- Ti5NbO12 in C2/m: ML-r²SCAN, quasi-harmonic to first order mean linear thermal expansion at 300 K by r2SCAN 9.6 10⁻⁶/K
- Zr₂Nb₄Cr₇ in No. 166, (011̄8) slab: ML-DFT-r2SCAN surface energy 2.33 J/m2